A fitted model's guesses for possibly hypothetical materials (not calculations).

| formula | space group | case | method | remark | result |
|---|---|---|---|---|---|
| trigonal GeHfO4 | No. 152 | Sb dopant on a Ge site (Sb_Ge) | an ML model of the study of a defect (r2SCAN, against HSE06's band edges) | further charges may be stable | defect formation energy E_f (EF at midgap, most favorable chemical potentials) 1.00 eV |
| Mo2N(100) with a Sc(0001) overlayer | - | - | ML-r2SCAN+rVV10 | this method failed a lab check | work of separation 4.00 J/m^2 |
| cubic La2O3(321) surface | No. 220 | - | ML-DFT-r2SCAN | - | IP 4.44 eV |
| monoclinic Pb2ZnF6 | No. 14 | - | ML-DFT-HSE06 | - | estimated electronic band gap 6.21 eV |
| PdSi on an AlGaN2(000-1) substrate | - | - | ML-DFT-r2SCAN | - | interfacial energy σ 1.30 J/m^2 |
| MgBr2(0001)/CaTiO3(001) heterostructure, lattice match 2 | - | - | ML-r2SCAN+rVV10 with HSE06 band edges | - | VBM of MgBr2 relative to CaTiO3 -0.91 eV |
| orthorhombic Ag2SiTeSe2 | No. 36 | Ag vacancy (V_Ag), at the allowed chemical potentials that minimize its formation energy | ML-r2SCAN+rVV10 with HSE06 band edges | further charges may be stable | formation energy for EF in the middle of the band gap 0.06 eV |
| tetragonal ordered In0.5Ga0.5P(101) surface | No. 122 | from the bulk band edges | ML-r2SCAN+rVV10 | - | IP 5.06 eV |